Machine-learning estimates, not calculations

When diffusion of interstitial N in rutile germanium(IV) oxide (3+ charge state) is calculated with ML-predicted HSE06, the migration barrier is 1.32 eV.